Estimates from a network trained on simulations (not first-principles results):

NaUAg4Br2 in C2 by ML-r2SCAN+U → energy separation to the next valence band of the same spin 0.112 eV
Mn₃HfO₈ in No. 9 by ML-r2SCAN+U → energy separation to the next valence band of the same spin 0.013 eV
Rb₂NiI₄ in No. 62 by ML-r2SCAN+U+rVV10 → energy separation to the next valence band of the same spin 0.003 eV
Ni₃(SeO₃)₂I₂ in No. 12 by ML-r2SCAN+rVV10 → energy separation to the next valence band of the same spin 0.068 eV
P₁₄H₁₈CuSe₄O₁₄ in No. 2 by ML-r2SCAN+rVV10 → energy separation to the next valence band of the same spin 0.276 eV
Hf₄Ge₂IrPtO₁₆ in No. 65 by ML-r2SCAN → energy separation to the next valence band of the same spin 0.179 eV
Tl2V3Br8 in C2/m by ML-r2SCAN+U+rVV10 → energy separation to the next valence band of the same spin 0.034 eV
BaCoH₄ in No. 141 by ML-r2SCAN+U+rVV10 → energy separation to the next valence band of the same spin 0.191 eV